Surrogate-model predictions

Compound, System, Functional, Binding energy of the complex for EF at midgap (isolated defects minus complex) [eV]
ferroelectric orthorhombic hafnium(IV) oxide, pair made of a hafnium-site vacancy and a hafnium-site vacancy, ML-estimated HSE06, -1.44